{"compound": "Ba2IrPd14Rh2Zn", "space_group": "R-3, rhombohedral", "method": "ML-r2SCAN meta-GGA", "resistivity–mean free path product (ρλ) [×10⁻¹⁶ Ω m²]": 19.6}
{"compound": "cobalt iron sulfide Co3FeS4", "space_group": "P-43m, cubic", "method": "ML-r2SCAN meta-GGA", "resistivity–mean free path product (ρλ) [×10⁻¹⁶ Ω m²]": 66}
{"compound": "Ti5Cu4Zn2", "space_group": "P-1", "method": "ML-r2SCAN meta-GGA", "resistivity–mean free path product (ρλ) [×10⁻¹⁶ Ω m²]": 22.9}
{"compound": "terbium ruthenium germanide TbRu6Ge6", "space_group": "Cmcm, orthorhombic", "method": "ML-r2SCAN meta-GGA", "resistivity–mean free path product (ρλ) [×10⁻¹⁶ Ω m²]": 26.0}
{"compound": "Y3Rh4Bi2Sb2", "space_group": "P-3m1", "method": "ML-r2SCAN meta-GGA", "resistivity–mean free path product (ρλ) [×10⁻¹⁶ Ω m²]": 24.3}
{"compound": "Mo6Sb3Te2S3", "space_group": "P21/m", "method": "ML-r2SCAN meta-GGA", "resistivity–mean free path product (ρλ) [×10⁻¹⁶ Ω m²]": 52.1}
{"compound": "Sr2Ag4SnGa3 intermetallic", "space_group": "P-4m2, tetragonal", "method": "ML-r2SCAN meta-GGA", "resistivity–mean free path product (ρλ) [×10⁻¹⁶ Ω m²]": 14.7}
{"compound": "WRu5Sn4 intermetallic", "space_group": "P4/mmm, tetragonal", "method": "ML-r2SCAN meta-GGA", "resistivity–mean free path product (ρλ) [×10⁻¹⁶ Ω m²]": 16.0}
{"compound": "ordered Mg1.2Zn0.8OF", "space_group": "P4/mmm, tetragonal", "method": "ML-r2SCAN meta-GGA", "resistivity–mean free path product (ρλ) [×10⁻¹⁶ Ω m²]": 35.9}
{"compound": "Ca2Co2Mg2Ni2SbSi", "space_group": "C2/c, monoclinic", "method": "ML-r2SCAN meta-GGA", "resistivity–mean free path product (ρλ) [×10⁻¹⁶ Ω m²]": 34.7}
{"compound": "Ag13Au36Ge18Ni12", "space_group": "P2/m, monoclinic", "method": "ML-r2SCAN meta-GGA", "resistivity–mean free path product (ρλ) [×10⁻¹⁶ Ω m²]": 18.3}
{"compound": "lanthanum tantalum antimonide LaTaSb3", "space_group": "R-3, rhombohedral", "method": "ML-r²SCAN+rVV10", "resistivity–mean free path product (ρλ) [×10⁻¹⁶ Ω m²]": 31.5}
{"compound": "yttrium gallium tin nitride Y4GaSnN", "space_group": "Cmcm, orthorhombic", "method": "ML-r2SCAN meta-GGA", "resistivity–mean free path product (ρλ) [×10⁻¹⁶ Ω m²]": 136}
{"compound": "MgZnAl2", "space_group": "I4/mmm", "method": "ML-r2SCAN meta-GGA", "resistivity–mean free path product (ρλ) [×10⁻¹⁶ Ω m²]": 7.0}
{"compound": "strontium gallium phosphide Sr5Ga2P", "space_group": "I4/mcm, tetragonal", "method": "ML-r2SCAN meta-GGA", "resistivity–mean free path product (ρλ) [×10⁻¹⁶ Ω m²]": 54.0}
{"compound": "Ag45La2Mg4Sc6Y3", "space_group": "C2/m, monoclinic", "method": "ML-r2SCAN meta-GGA", "resistivity–mean free path product (ρλ) [×10⁻¹⁶ Ω m²]": 18.1}